formula, symmetry, functional, valence spin splitting [meV]
Ca2Se3Te, P1, ML-r2SCAN with spin–orbit coupling, 21.67
AlTl3Se3, P2_1/m, ML-r2SCAN with spin–orbit coupling, 0.00